Estimated by a model fitted to DFT

Within ML-predicted r2SCAN+rVV10, Fm-3m Rh(100) on F-43m CuI(110) (remark: this method failed a lab check: work of separation) is found to have a work of separation of 1.79 J/m2.